Surrogate-model predictions

SiC in F-43m, vacancy-mediated Mn diffusion, 3C, on C's site, paired with a vacancy of C, charge -1 | ML-estimated HSE06 | activation energy for migration: 4.83 eV
β-Ga2O3, nearest-neighbor pair of a H interstitial and Te in place of one O atom | surrogate HSE06 | binding energy in the neutral charge state: 0.13 eV
monoclinic ZrO2, complex of Al at a Zr site and a Zn_Zr substitution | ML-predicted HSE06 (remark: shallow levels aren't counted) | location of ε(0/-1) above the valence band edge: 1.04 eV
wurtzite AlN, one Hf atom in place of a host Al atom in the first coordination shell of one Na atom in an interstitial position | ML-HSE06 | reaction energy gain for Hf_Al(-1) + Na_i(+1) + e⁻ → Hf_Al–Na_i(-1): 1.57 eV
bulk hexagonal BN, complex of an extra F atom between lattice sites and As substituting for B at nearest-neighbour separation | ML-HSE06 | binding energy (positive if they attract) (As_B(+1) + F_i(-1) → As_B–F_i(0)): 2.03 eV
c-Si, nearest-neighbor pair of interstitial N and a K interstitial | surrogate HSE06 | binding energy (positive if they attract) (K_i(+1) + N_i(0) → K_i–N_i(+1)): 0.66 eV
Hf0.5Zr0.5O2 in hafnia's polar orthorhombic form, with Hf and Zr in alternate (001) planes, H_i defect adjacent to Be substituting for Zr | ML-predicted HSE06 (remark: shallow levels aren't counted) | energy of the +1/-1 transition above the valence band top: 1.13 eV
MgO in Fm-3m, nearest-neighbor pair of titanium substituting for magnesium and a Ti_Mg substitution | ML-predicted HSE06 (remark: shallow levels aren't counted) | +2/+1 ionization level above the VBM: 4.3 eV
bixbyite In2O3 in Ia-3, Si_O-V_In pair | ML-estimated HSE06 (remark: shallow levels aren't counted) | +5/+3 ionization level above the VBM: 1.4 eV
rutile TiO2, single Nb atom replacing Ti paired with In at a site normally held by Ti at nearest-neighbour distance | estimated HSE06 (remark: shallow levels aren't counted) | location of ε(+1/0) above the valence band edge: 0.3 eV
YOF, -1 state of Br_i, rhombohedral | surrogate r2SCAN | migration enthalpy: 1.24 eV
wurtzite GaN, Mn_Ga substitution paired with Mn replacing a Ga atom | surrogate HSE06 (remark: shallow levels aren't counted) | E(+2/+1) − E_VBM: 0.47 eV
wurtzite ZnO, Ag on Zn's site next to B on Zn's site | estimated HSE06 (remark: shallow levels aren't counted) | transition level above valence band (+1/0): 0.84 eV
tetragonal GeO2, complex of the Te-on-O substitution and one P atom in place of a host O atom at nearest-neighbour separation | estimated HSE06 (remark: shallow levels aren't counted) | +3/+2 level relative to the VBM: 1.33 eV
zinc-blende GaAs, nearest-neighbor pair of a nitrogen interstitial and substitutional indium on the gallium sublattice | ML-HSE06 (remark: shallow levels aren't counted) | transition level for +1/0 relative to the VBM: 0.29 eV
ceria (CeO2) in Fm-3m, Sc at a Ce site beside a C_O substitution | ML-HSE06 (remark: shallow levels aren't counted) | transition level above valence band (+5/+3): 1.99 eV
zinc-blende BAs, +1 state of interstitially diffusing Au | estimated r2SCAN | energy barrier for diffusion (excluding formation): 1.24 eV
SiO2, N atom at an interstitial site in charge state +1, α-quartz | ML-predicted HSE06 | migration barrier: 1.58 eV
zircon-type HfSiO4, W substituting for Si with In at a site normally held by Si as its nearest neighbour | estimated HSE06 | complex binding energy for total charge +1: 0.66 eV
diamond-cubic Ge in Fd-3m, nearest-neighbor pair of a missing Ge atom and Lu substituting for Ge | ML-predicted HSE06 (remark: shallow levels aren't counted) | 0/-1 charge-state transition energy above the VBM: 0.09 eV
molybdenite (MoS2) in P63/mmc, In_Mo substitutional defect with N substituting for S as its nearest neighbour | ML-predicted HSE06 (remark: shallow levels aren't counted) | energy of the -1/-2 transition below the conduction band bottom: 0.84 eV
polar orthorhombic HfO2 in Pca21, Si_O substitution next to the hafnium vacancy | ML-predicted HSE06 | binding energy (positive if they attract) (Si_O(+4) + v_Hf(-4) → Si_O–v_Hf(0)): 5.66 eV
GaP in F-43m, +1 state of mobile interstitial Te, zinc-blende | ML-predicted r2SCAN | long-range migration barrier: 1.13 eV
rhombohedral perovskite LaAlO3, P-on-La substitution directly beside one As atom in place of a host O atom | estimated HSE06 | energy released by the reaction As_O(-1) + P_La(+2) → As_O–P_La(+1): 2.17 eV